Machine-learning estimates, not calculations

At the surrogate HSE level, a boron dopant on a hafnium site adjacent to a lanthanum dopant on a hafnium site in o-HfO<sub>2</sub> (Pca2<sub>1</sub>) shows a binding energy (positive if they attract) (B_Hf(+1) + La_Hf(+1) → B_Hf–La_Hf(+2)) of 1.56 eV.
At the ML-HSE level, Ge on Si's site next to a vacancy of Si in diamond cubic Si (Fd-3m) (remark: shallow levels aren't counted) shows a transition level above valence band (0/-1) of 0.71 eV.
According to ML-predicted HSE, a sodium interstitial adjacent to a vanadium interstitial in quartz (SiO<sub>2</sub>) (P3<sub>2</sub>21) (remark: shallow levels aren't counted) has a transition level above valence band (+1/0) of 5.23 eV.
At the surrogate HSE level, a hafnium dopant on an yttrium site adjacent to a phosphorus dopant on an yttrium site in cubic Y<sub>2</sub>O<sub>3</sub> (remark: shallow levels aren't counted) shows a transition level above valence band (+3/+1) of 3.56 eV.
According to ML-estimated HSE, a magnesium dopant on a gallium site adjacent to a fluorine interstitial in zinc blende GaAs has a binding energy (positive if they attract) (Fermi level at the valence band's top) of 0.72 eV.
According to surrogate r²SCAN, diffusion of interstitial carbon in tetragonal ZrO<sub>2</sub> (P4<sub>2</sub>/nmc) (2- charge state) has a migration barrier of 1.64 eV.
At the surrogate HSE level, an iron dopant on an aluminum site adjacent to a native oxygen interstitial in alpha-Al<sub>2</sub>O<sub>3</sub> (R-3c) shows a binding energy (positive if they attract) (between neutral defects) of 0.47 eV.
At the ML-predicted HSE level, a phosphorus dopant on a nitrogen site adjacent to a sulfur dopant on a nitrogen site in w-AlN shows a binding energy (positive if they attract) (P_N(0) + S_N(+1) → P_N–S_N(+1)) of -0.05 eV.
According to estimated HSE, an arsenic dopant on a silicon site adjacent to a nickel interstitial in zinc blende SiGe (ordered alloy structure) has a binding energy (positive if they attract) (Fermi level at the valence band's top) of -0.1 eV.
According to ML-predicted HSE, Bi on C's site next to P on Si's site in 4H-SiC (P63mc) has a binding energy (positive if they attract) (Bi_C(+1) + P_Si(+1) → Bi_C–P_Si(+2)) of -0.12 eV.
At the ML-estimated r²SCAN level, diffusion of interstitial arsenic in orthorhombic Si<sub>2</sub>N<sub>2</sub>O (Cmc2<sub>1</sub>) (neutral charge state) shows a migration barrier of 0.82 eV.
At the ML-estimated HSE level, a magnesium dopant on a zirconium site adjacent to a tantalum dopant on a hafnium site in HfZrO<sub>4</sub> (Pc) (ordered alloy structure) (remark: shallow levels aren't counted) shows a transition level above valence band (-1/-2) of 5 eV.
According to estimated HSE, Li on Ti's site next to Y on Ti's site in anatase TiO2 (I41/amd) has a binding energy (positive if they attract) (Li_Ti(-3) + Y_Ti(-1) → Li_Ti–Y_Ti(-4)) of -0.22 eV.
According to ML-predicted HSE, magnesium at a substitutional site adjacent to a nickel interstitial in diamond (C) has a binding energy (positive if they attract) (Mg_C(+1) + Ni_i(+1) → Mg_C–Ni_i(+2)) of 2.5 eV.
At the surrogate HSE level, Mg on Be's site next to interstitial Cl in wurtzite BeO (P63mc) shows a binding energy (positive if they attract) (Fermi level at mid-gap) of 0.5 eV.
According to ML-HSE, a rhenium dopant on a gallium site adjacent to a copper interstitial in alpha-GaN has a binding energy (positive if they attract) (Re_Ga(-1) + Cu_i(+1) → Re_Ga–Cu_i(0)) of 1.3 eV.